Surrogate-model predictions

## technetium (10-10) [P63/mmc]/Ba4As2O (110) [I4/mmm] stack
surrogate r2SCAN+rVV10 results
remark: this method failed a lab check: work of separation
work per unit area to separate the interface into two free surfaces: 1.53 J m-2

## tungsten (111) [Im-3m]/tungsten trioxide (001) [P4/nmm] stack
surrogate r2SCAN+rVV10 results
remark: this method failed a lab check: work of separation
work per unit area to separate the interface into two free surfaces: 1.65 J m-2

## SRO (010) [Pnma]/calcium iodide (0001) [P-3m1] stack
surrogate r2SCAN+rVV10 results
remark: this method failed a lab check: work of separation
work per unit area to separate the interface into two free surfaces: 0.45 J m-2

## diplatinum silicide (112) [I4/mmm]/osmium (10-11) [P63/mmc] stack
surrogate r2SCAN+rVV10 results
work per unit area to separate the interface into two free surfaces: 4.42 J m-2

## Nb3B2 (100) [P4/mbm]/thulium (10-10) [P63/mmc] stack
surrogate r2SCAN+rVV10 results
work per unit area to separate the interface into two free surfaces: 3.57 J m-2

## iridium oxide (101)/nickel (111) interface
surrogate r2SCAN+rVV10 results
remark: this method has passed no lab check, and failed one on pairs that react
reversible work per unit area to separate the interface into two free surfaces: 3.09 J m-2

## niobium tetratelluride (100) [P4/mcc]/erbium antimonide (100) [Fm-3m] stack
surrogate r2SCAN+rVV10 results
work per unit area to separate the interface into two free surfaces: 0.6 J m-2

## titanium dioxide (100) [P42/mnm]/calcium orthostannate (010) [Pbam] stack
surrogate r2SCAN+rVV10 results
work per unit area to separate the interface into two free surfaces: 0.79 J m-2

## copper diselenide (010) [Pnnm]/lithium hydroxide (001) [P4/nmm] stack
surrogate r2SCAN+rVV10 results
remark: this method failed a lab check: work of separation
work per unit area to separate the interface into two free surfaces: 0.19 J m-2

## P-3m1 ZrTe2(0001) on P4/mmm CoPt(001)
surrogate r2SCAN+rVV10 results
work per unit area to separate the interface into two free surfaces: 1.38 J m-2

## Im-3 IrSb3(110) on F-43m ScAuSn(110)
surrogate r2SCAN+rVV10 results
work per unit area to separate the interface into two free surfaces: 2.31 J m-2

## Sc(0001) on ZrO2(001) (tetragonal zirconia structure)
surrogate r2SCAN+rVV10 results
remark: this method failed a lab check: a work of adhesion's change between two substrates
reversible work per unit area to separate the interface into two free surfaces: 2.62 J m-2

## thorium mononitride (100) [Fm-3m]/tantalum monoboride (111) [Cmcm] stack
surrogate r2SCAN+rVV10 results
work per unit area to separate the interface into two free surfaces: 2.86 J m-2

## Ba2ZnN2 (001) [I4/mmm]/potassium telluride (111) [Fm-3m] stack
surrogate r2SCAN+rVV10 results
work per unit area to separate the interface into two free surfaces: 0.37 J m-2

## CaAgP (10-10) [P-62m]/arsenic telluride (001) [C2/m] stack
surrogate r2SCAN+rVV10 results
work per unit area to separate the interface into two free surfaces: 1.14 J m-2

## Ama2 Sr2SnS4(100) on P42/nmc HfO2(001)
surrogate r2SCAN+rVV10 results
work per unit area to separate the interface into two free surfaces: 0.59 J m-2